Estimates, from a fitted model

Columns: ML-estimated longitudinal sound velocity [km·s⁻¹]; ML-estimated bulk modulus [GPa]; ML-estimated isotropic shear modulus [GPa]; ML-estimated Debye temperature [kelvin]
Ag2Se0.99S0.01: 3.13 68 14 158
SrTbSn4: 3.47 48.8 25 203
Cd2 Ge1 P4 Si1: 5.4 83 39 351
Pt2 Sb2 Ti1 Zn1: 4.24 124 46 253
La3 N3 Se2 Si1: 4.82 87 44 299
Br1 O2 Sr1 Y1 [#11]: 4.78 67 33 305
N2 Sb2 Ti1 Zn1: 4.73 77 43 296
Mg2Si0.44Ge0.11Sn0.44Bi0.01: 5.9 48.6 40 430